Machine-learning estimates, not calculations

{"formula": "monoclinic HfO2", "case": "substitutional Cd on the Hf site immediately neighbouring a single Ta atom replacing Hf", "xc": "ML-HSE06", "binding energy (positive if they attract) (Cd_Hf(-2) + Ta_Hf(0) → Cd_Hf–Ta_Hf(-2)) [eV]": 0.17}